Neural-network predictions for materials that may not exist (not simulated directly)

Crystal  Symmetry  Method  ρλ product along the least favorable axis [×10⁻¹⁶ Ω m²]
La$_{4}$Mg$_{3}$Si  #123  ML-r²SCAN  39.8
Ta$_{3}$VAsP$_{12}$  #99  ML-r²SCAN  73
BaPt6Mg  P4/mmm  ML-r²SCAN  18.7
HfPd$_{12}$Sn$_{3}$  #123  ML-r²SCAN  69
ScRh6Ga5  Immm  ML-r²SCAN  25.5
Er$_{4}$Bi$_{2}$SbP  #164  ML-r²SCAN  93
silver nickelate  #10  ML-r²SCAN  26.9
La$_{2}$ZrPd  #123  ML-r²SCAN  18.5
Li4CuGa3  R3m  ML-r²SCAN  13.9
V$_{5}$W$_{2}$Cr  #139  ML-r²SCAN  7.9
Ca$_{2}$LaIn  #99  ML-r²SCAN  70
Fe2Ga2Al  P-62m  ML-r²SCAN  47.1
YZrRh$_{2}$  #123  ML-r²SCAN  11.5
Sc$_{2}$MgPt$_{4}$Ga  #123  ML-r²SCAN  17.9
CuMg2  I4/mcm  ML-r²SCAN  11.6
CaNa$_{2}$Al$_{4}$Si  #129  ML-r²SCAN  199
Ba$_{18}$Cu$_{15}$Ge$_{2}$Te  #62  ML-r2SCAN+rVV10  116
BaY$_{3}$SiGe$_{3}$Ir$_{4}$  #38  ML-r²SCAN  66
MgTiPd6  P4/mmm  ML-r²SCAN  14.4
AlGa$_{4}$Ir  #65  ML-r²SCAN  22.9
Ta$_{4}$V$_{3}$Mo$_{4}$  #12  ML-r²SCAN  10.8
AcAl$_{9}$Si$_{5}$Rh  #162  ML-r²SCAN  51
La$_{4}$Ru$_{2}$Pt  #9  ML-r²SCAN  60
TlBi2  C2/m  ML-r2SCAN+rVV10  18.3